ML-r2SCAN+rVV10 with HSE06 band edges predicts that Pt(111) in contact with TiO$_{2}$(100) (rutile type) has an n-type Schottky barrier of 0.58 eV. ML-r2SCAN+rVV10 with HSE06 band edges gives Sn(100) in contact with C(001) (diamond type) an n-type Schottky barrier of 4.43 eV. ML-r2SCAN+rVV10 with HSE06 band edges predicts that Pb(001) in contact with Ca-terminated orthorhombic perovskite-type CaTiO$_{3}$(010) has an n-type Schottky barrier of 1.30 eV. ML-r2SCAN+rVV10 with HSE06 band edges predicts that Ru(0001) on CuAlO2(01−12) (delafossite structure) has an n-type Schottky barrier of 1.85 eV. ML-r2SCAN+rVV10 with HSE06 band edges predicts that Re(0001) in contact with Sr-terminated orthorhombic perovskite-type SrHfO$_{3}$(010) has an n-type Schottky barrier of 2.22 eV. ML-r2SCAN+rVV10 with HSE06 band edges gives TiN(001) in contact with Ca-terminated orthorhombic perovskite-type CaZrO$_{3}$(010) an n-type Schottky barrier of 0.92 eV. ML-r2SCAN+rVV10 with HSE06 band edges predicts that Ta(110) in contact with rutile-type ZnF$_{2}$(100) has an n-type Schottky barrier of 1.31 eV. ML-r2SCAN+rVV10 with HSE06 band edges gives Zr(0001) in contact with In$_{2}$O$_{3}$(0001) (corundum type) an n-type Schottky barrier of -0.65 eV.